| Formula | Space group | Method | Static dielectric constant |
|---|---|---|---|
| MoSiP₃O₁₁ | R-3c | ML-r²SCAN+U and HSE06 | 4.95 |
| Li₉Ca₃MgCu₃O₂₄ | I-42d | ML-r2SCAN | 12.4 |
| InSnSiN₃ | Pna2₁ | ML-r2SCAN | 14.8 |
| AcOBr | P4/nmm | ML-r2SCAN | 13.7 |